# Values estimated by a neural network for real and hypothetical materials

formula; symmetry; case; method; remark; result
film of Fm-3m CaO (100) on Immm CsS (011); -; -; ML-r2SCAN+rVV10 with HSE06 band edges; -; valence band offset E_v(CaO) − E_v(CsS) -1.01 eV
CuHfF6; Fm-3m; (111) face, from the bulk band edges; ML-HSE06 hybrid DFT; -; ionisation energy 9.62 eV
Te2Se; P63mc; arsenic atom occupying a selenium lattice site; ML-HSE06 hybrid DFT; further charges may be stable; (+1/0) level relative to the valence band maximum 0.32 eV
interface between AgAu and a-SiO2; -; -; ML-r2SCAN meta-GGA; "a learned potential made the glass; this method failed a lab check"; effective gate work function φ_m,eff 4.21 eV